At the ML-r2SCAN with hybrid band edges level, the 4H-SiC/a-Al₀.₈Si₀.₂O₁.₁₆N₀.₂₉ interface (remark: a learned potential made the glass; this method failed a lab check) shows a CBO (Al₀.₈Si₀.₂O₁.₁₆N₀.₂₉ − 4H-SiC) of 1.06 eV.